cubic CsPbBr<sub>3</sub>(100)/rhombohedral double perovskite Ba<sub>2</sub>BiSbO<sub>6</sub>(0001) interface by ML-r²SCAN+rVV10 with HSE06 band edges → valence band discontinuity ΔE<sub>v</sub> (positive if higher in CsPbBr<sub>3</sub>) 1.1 eV
rhombohedral RbSmO<sub>2</sub>(10-14)/orthorhombic RuAs<sub>2</sub>(010) interface by ML-r²SCAN+rVV10 with HSE06 band edges (remark: 4f levels left out) → valence band discontinuity ΔE<sub>v</sub> (positive if higher in RbSmO<sub>2</sub>) -0.9 eV